Surrogate-model predictions

crystal, theory, work of separation [J/m²]
R-3m HgIn(11-20) on I4/mmm Pa(101), ML-estimated r2SCAN+rVV10, 2.3
P63/mcm Mn5Ge3(10-10) on Fm-3m Au(111), ML-estimated r2SCAN+rVV10, 2.39